Estimates for ideal, clean interfaces

Task: estimate the surrogate r2SCAN+rVV10 result for Rh(110) (Fm-3m) on K2PtS2(011) (Immm) (remark: this method failed a lab check: work of separation).
Answer: work of separation 1.27 J/m²

Task: estimate the surrogate r2SCAN+rVV10 result for Hf2Te(001) (C2/m) on Si3N4(10-10) (P63/m) (remark: this method failed a lab check: work of separation).
Answer: work of separation 1.95 J/m²

Q: What does surrogate r2SCAN+rVV10 give for TiTe2(0001) (P-3m1) on BP(111)B (F-43m) (remark: this method failed a lab check: work of separation)?
A: The work of separation is 0.38 J/m².

Q: What does surrogate r2SCAN+rVV10 give for Mo(110) (Im-3m) on MoSi2(110) (I4/mmm)?
A: The work of separation is 4.86 J/m².